According to ML-r2SCAN meta-GGA, the (20$\bar{2}$1) face of hexagonal YCd$_3$Ga$_2$ in P6/mmm has a workfunction of 4.0 eV.
At the ML-r2SCAN meta-GGA level, trigonal TiNb$_2$ in P$\bar{3}$m1 shows a predicted VBM–CBM gap of 0.0 eV.
According to ML-r2SCAN meta-GGA, tetragonal Cs$_2$MgI$_2$Br$_2$ in I4/mmm has a G of 6 GPa.
According to ML-r2SCAN meta-GGA, tetragonal BaNi$_2$As$_2$ in I4/mmm has an intrinsic resistivity at 300 K of 45 micro-ohm cm.